compound	symmetry	system	theory	remark	change in net magnetisation [μB]
HfAl3 (hafnium trialuminide)	I4/mmm, no. 139	neutral point defect Vac_Hf, in the hafnium-rich limit	ML-r2SCAN	-	0.00
Sc2Mg2Pd2AuMn	C2/m, no. 12	neutral point defect Vac_Au, in the gold-rich limit	ML-r2SCAN	-	0.01
Ba12Fe23Ni23	P-1	neutral Ni vacancy, Ni-rich	ML-r2SCAN	-	0.03
Ga2Si7O6	C2/m, no. 12	neutral point defect Vac_O, in the oxygen-rich limit	ML-r2SCAN	-	0.01
Y6CoPt2	P-62m, no. 189	neutral point defect Vac_Pt, in the platinum-rich limit	ML-r2SCAN	-	0.02
HgCd4Se5	R3m, no. 160	neutral point defect Vac_Se, in the selenium-rich limit	ML-r2SCAN+rVV10	-	0.00
DyFe2Ge2	I4/mmm, no. 139	neutral point defect Vac_Dy, in the dysprosium-rich limit	ML-r2SCAN	4f moments left out	-1.14
SrAuSi	P213	neutral Au vacancy, Au-rich	ML-r2SCAN	-	0.00
IrAl	P63/mmc, no. 194	neutral point defect Vac_Ir, in the iridium-rich limit	ML-r2SCAN	-	0.00
MgAuIn4	Cmcm, no. 63	neutral point defect Vac_In, in the indium-rich limit	ML-r2SCAN	-	0.01
CaPd2O4	P21/c, no. 14	neutral point defect Vac_Ca, in the calcium-rich limit	ML-r2SCAN+U	-	0.51
ZrNbSi	Pnma, no. 62	neutral point defect Vac_Zr, in the zirconium-rich limit	ML-r2SCAN	-	0.00
PbZnP2O7	P21/c, no. 14	neutral point defect Vac_O, in the oxygen-rich limit	ML-r2SCAN	-	-0.01
BaPd5	P6/mmm, no. 191	neutral point defect Vac_Pd, in the palladium-rich limit	ML-r2SCAN	-	0.01
SiSn7O16	Immm	neutral Sn vacancy, Sn-rich	ML-r2SCAN	-	0.01
W2RuSi	F-43m, no. 216	neutral point defect Vac_Ru, in the ruthenium-rich limit	ML-r2SCAN	-	0.00
HfAu5P	P4/mmm, no. 123	neutral point defect Vac_Au, in the gold-rich limit	ML-r2SCAN	-	0.00
alpha-zirconium molybdate	-	neutral point defect Vac_O, in the oxygen-rich limit	ML-r2SCAN+rVV10	-	0.01
RbYRhIn3	Pmma	neutral Y vacancy, Y-rich	ML-r2SCAN	-	0.00
Eu5Ti3S12	P-62m, no. 189	neutral point defect Vac_S, in the sulfur-rich limit	ML-r2SCAN	-	2.06
Pd2ScIn	Fm-3m	neutral Pd vacancy, Pd-rich	ML-r2SCAN	-	0.00
Y(IO3)3	P21/c, no. 14	neutral point defect Vac_O, in the oxygen-rich limit	ML-r2SCAN+U	-	0.01
Ca2SnO4 (calcium orthostannate)	I4/mmm, no. 139	neutral point defect Vac_O, in the oxygen-rich limit	ML-r2SCAN	-	0.00
Rb2BeP2O7	P21/c, no. 14	neutral point defect Vac_P, in the phosphorus-rich limit	ML-r2SCAN	-	0.97
Pb3(PO4)F3	P21, no. 4	neutral point defect Vac_F, in the fluorine-rich limit	ML-r2SCAN	-	1.00
Y2Co2C3	C2/m, no. 12	neutral point defect Vac_Co, in the cobalt-rich limit	ML-r2SCAN	-	0.65
NiFeGe	P-3m1, no. 164	neutral point defect Vac_Ni, in the nickel-rich limit	ML-r2SCAN	-	0.05
LiRhO2	R-3m, no. 166	neutral point defect Vac_Rh, in the rhodium-rich limit	ML-r2SCAN	-	2.31
LaRu3Zn2	P6/mmm, no. 191	neutral point defect Vac_La, in the lanthanum-rich limit	ML-r2SCAN	-	0.39
Si5Rh3	P63/mcm	neutral Si vacancy, Si-rich	ML-r2SCAN	-	0.00
Y3NiAl3Sn2	P-62m, no. 189	neutral point defect Vac_Sn, in the tin-rich limit	ML-r2SCAN	-	0.00
MgHfO3 (magnesium hafnate)	C2/c, no. 15	neutral point defect Vac_Hf, in the hafnium-rich limit	ML-r2SCAN	-	0.99